Approximate values: calculated results with some random noise added.

The approximate r2SCAN+rVV10 with HSE06 band edges conduction band step from the substrate to the film for zinc metatitanate (0001) deposited on thorium disulfide (001) is 0.4 eV.
The short answer is that the approximate DFT-r2SCAN (0/-) defect level above the top of the valence band for the Se(S)-C(S) associate in 2H-MoS₂ (remark: C_S–Se_S(-1) has its parts in two layers) is about 0.4 eV.
Property: binding energy Eb (EF at midgap, positive if bound); system: Mg on Si's site next to a vacancy of Si in 4H-SiC (P63mc) (remark: Mg_Si–v_Si(-1) can rearrange into a lower defect; the host may rearrange around Mg_Si–v_Si(-1); Mg_Si–v_Si can rearrange into a lower defect; v_Si can rearrange into a lower defect); approximate DFT-HSE06 value: 0.20 eV.
The approximate DFT-r2SCAN value of the strongest segregation energy for the Mo host with vanadium solute at T = 500 K is -0.13 eV.
Our approximate DFT-r2SCAN estimate of the ΔE (substituting for Si in Si₀.₅Ge₀.₅ atomic layer 2, relative to the main interface site) for Mg incorporated on Ge or Si sites at the boundary between the Si₀.₅Ge₀.₅ layer and the underlying Si(001) (1.69×10¹⁴ per cm²) (remark: the alloy is an ordered stand-in) is about 0.02 eV.
We report the approximate DFT-r2SCAN vacancy formation energy for Sn migration by the vacancy mechanism in Al (Fm-3m, fcc, on Al's site, paired with a vacancy of Al) as 0.32 eV.
Approximate DFT-r2SCAN energy change on moving the impurity from bulk germanium to the interface for In substituting for Ge or Si at the interface of Ge grown on Si₀.₂₅Ge₀.₇₅(001) (1.59×10¹⁴ per cm²) (remark: the alloy is an ordered stand-in): -0.01 eV.
For a system consisting of monolayer MoSi2N4 on Sn(101), the approximate r2SCAN+rVV10 unrelaxed work of separation W_sep is about 0.04 J m-2.
Result for P for Ge in plane 3 (site 4, with 3 Ge and 1 Si as neighbours) at a contact of amorphous Ti0.50(Si,Ge)0.50 on Si0.5Ge0.5, sample 4, approximate HSE06 (Ansatz, unrelaxed) level, dopant segregation energy referenced to the bulk: -0.22 eV.
Approximate DFT-r2SCAN strongest segregation energy for Pd in Al at 650 K: -0.3 eV.
Going by approximate DFT-HSE06, the partition energy in InAs relative to GaSb for an interstitial hydrogen atom at the interface of InAs grown on (001)-oriented GaSb (1.33×10¹⁴ per cm²) should be about -0.06 eV.
Q: What is the approximate DFT-HSE06 (0/-) defect level above the top of the valence band for Li on Mg's site next to Li on Mg's site in MgO (Fm-3m)? A: 0.93 eV.
As for diffusion of interstitial titanium in Si (Fd3̄m, diamond-cubic, q = +1, unpaired electrons: 3), the migration energy (Em) for three-dimensional transport with approximate DFT-HSE06 comes out at about 2.16 eV.
